Surrogate-model predictions

ferroelectric orthorhombic HfO₂, Cd-La pair (Cd_{Hf}–La_{Hf}) / ML-estimated HSE / E_bind for Cd_{Hf}⁰ + La_{Hf}⁻¹ → (Cd_{Hf}-La_{Hf})⁻¹ (energy cost of separating the pair): 0.75 eV